Surrogate-model predictions

Crystal, Theory, Remark, Ideal work of separation [J/m²]
P4_2/n Zr3Ge(100) deposited on Fd-3m YIr2(100), ML-r²SCAN+rVV10, -, 4.36
R-3m PdCoO2(0001) on Pm-3m YZn(100), ML-r²SCAN+rVV10, -, 6.22
P6/mmm LaGa2(10-11) deposited on Imm2 Cu2SnTe3(010), ML-r²SCAN+rVV10, -, 1.35
P4_2/mnm IrO2(100) deposited on I4/mmm In(110), ML-r²SCAN+rVV10, -, 2.47
film of Os(0001) on Y2Si2O7(110), ML-r²SCAN+rVV10, this method failed a lab check: a work of adhesion's change between two substrates, 1.05
P-62m Pt2Ge(10-11) on Pm-3m SrTl(110), ML-r²SCAN+rVV10, -, 2.58
film of CuAu(101) on N-ended Ta2N(−12−11), ML-r²SCAN+rVV10, "this method has passed no lab check, and failed one on pairs that react", 2.66
P-6m2 ZrTe(11-20) deposited on Pnma Ni3B(001), ML-r²SCAN+rVV10, -, 2.81
P4_2/mnm IrO2(101) deposited on I4/mmm WSi2(001), ML-r²SCAN+rVV10, -, 3.71
P6/mmm BaAg5(0001) deposited on P6_3/mmc Ti(0001), ML-r²SCAN+rVV10, -, 3.06
Fm-3m YSb(100) deposited on P4_2/mnm MgF2(100), ML-r²SCAN+rVV10, this method failed a lab check: work of separation, 0.46
Pmmn Cu3Al(021) on P-421m BaS3(100), ML-r²SCAN+rVV10, this method failed a lab check: work of separation, 1.59
Pbam Ru5Si3(100) on P63mc CdS(10-10), ML-r²SCAN+rVV10, this method failed a lab check: work of separation, 1.7
P-3m1 Ni2In3(0001) deposited on P6_3mc PbI2(0001), ML-r²SCAN+rVV10, this method failed a lab check: work of separation, 0.31
RuAl(110) on N-ended Ta2N(0001) (ε-Fe2N structure), ML-r²SCAN+rVV10, "this method has passed no lab check, and failed one on pairs that react", 2.86
Fm-3m AcH2(111) deposited on Fm-3m Cs2TeCl6(110), ML-r²SCAN+rVV10, this method failed a lab check: work of separation, 2.06
Fm-3m NdTe(100) on Fm-3m NaF(100), ML-r²SCAN+rVV10, this method failed a lab check: work of separation, 0.42
Fm-3m Co2FeGa(100) deposited on Fm-3m YP(100), ML-r²SCAN+rVV10, -, 2.85
P-3m1 TiSe2(0001) deposited on Fm-3m Li2S(111), ML-r²SCAN+rVV10, this method failed a lab check: work of separation, 0.36
Pm-3n Nb3Sn(110) on Fm-3m Au(100), ML-r²SCAN+rVV10, -, 4.08
Imma Zn2SnO4(010) [spinel (110)] deposited on Pnma LaYO3(001), ML-r²SCAN+rVV10, -, 2.33
Pmmn Cu3Sn(100) deposited on Pnma Cr3C2(001), ML-r²SCAN+rVV10, -, 3.09
Fd-3m LaPt2(110) on Fd-3m TiW(110) [bcc (110)], ML-r²SCAN+rVV10, -, 3.84
Fd-3m HfW2(100) deposited on P6_3/mmc LiO(0001), ML-r²SCAN+rVV10, this method failed a lab check: work of separation, 8.2